Within ML-r2SCAN+rVV10 with HSE06 band edges, a hexagonal Pd₂Ge(101̄0) contact to SiC(110) [F4̄3m] (remark: this method failed a lab check) is found to have an electron Schottky barrier of 0.7 eV. Fm-3m Cu(111) on Fm-3m Li2Te(111) was studied in ML-r2SCAN+rVV10 with HSE06 band edges (remark: this method failed a lab check), where its electron Schottky barrier equals 1.0 eV. P63/m Ti3Se4(10-10) on Pnma Sr3SiO(100) was studied in ML-r2SCAN+rVV10 with HSE06 band edges (remark: this method failed a lab check), where its electron Schottky barrier equals 0.7 eV. Within ML-r2SCAN+rVV10 with HSE06 band edges, a tetragonal Pt₃Ge(211) contact to tetragonal Pb₂ZrTiO₆(110) [perovskite (100)] (remark: this method failed a lab check) is found to have an electron Schottky barrier of 1.5 eV. a tetragonal TiAl₃(112) contact to hexagonal InN(101̄0) was studied in ML-r2SCAN+rVV10 with HSE06 band edges (remark: this method failed a lab check), where its electron Schottky barrier equals -0.8 eV. an orthorhombic Fe₃Al₂Si₄(010) contact to cubic GaSb(110) was studied in ML-r2SCAN+rVV10 with HSE06 band edges (remark: this method failed a lab check), where its electron Schottky barrier equals 0.6 eV. Within ML-r2SCAN+rVV10 with HSE06 band edges, a hexagonal Lu(0001) contact to monoclinic HfO₂(101̄) (remark: this method failed a lab check) is found to have an electron Schottky barrier of 1.0 eV. Within ML-r2SCAN+rVV10 with HSE06 band edges, a cubic Pt(111) contact to cubic GaP(100) (remark: this method failed a lab check) is found to have an electron Schottky barrier of 1.5 eV. Within ML-r2SCAN+rVV10 with HSE06 band edges, a hexagonal TaSi₂(101̄0) contact to orthorhombic BiVO₄(001) (remark: this method failed a lab check) is found to have an electron Schottky barrier of 0.4 eV. a cubic NdMg₂(100) contact to trigonal Mg₃Sb₂(101̄1) was studied in ML-r2SCAN+rVV10 with HSE06 band edges (remark: this method failed a lab check; 4f levels left out), where its electron Schottky barrier equals 0.0 eV. a cubic YH₂(111) contact to rhombohedral MgB₉N(0001) was studied in ML-r2SCAN+rVV10 with HSE06 band edges (remark: this method failed a lab check), where its electron Schottky barrier equals 0.8 eV. Within ML-r2SCAN+rVV10 with HSE06 band edges, a tetragonal SrGa₄(112) contact to tetragonal AlInAs₂(100) [zincblende (110)] (remark: this method failed a lab check) is found to have an electron Schottky barrier of 0.7 eV. an orthorhombic IrSi(010) contact to tetragonal CdSiAs₂(110), lattice match 2 was studied in ML-r2SCAN+rVV10 with HSE06 band edges (remark: this method failed a lab check), where its electron Schottky barrier equals 0.7 eV. Within ML-r2SCAN+rVV10 with HSE06 band edges, a cubic PdCu₃(111) contact to cubic SrTiO₃(100) (remark: this method failed a lab check) is found to have an electron Schottky barrier of 0.4 eV. Within ML-r2SCAN+rVV10 with HSE06 band edges, a cubic Ir₃Ge₇(110) contact to tetragonal BaMoO₄(001) (remark: this method failed a lab check) is found to have an electron Schottky barrier of 1.1 eV. a tetragonal NbRu(101) contact to tetragonal MgSb₂O₆(101) was studied in ML-r2SCAN+rVV10 with HSE06 band edges (remark: this method failed a lab check), where its electron Schottky barrier equals -0.1 eV.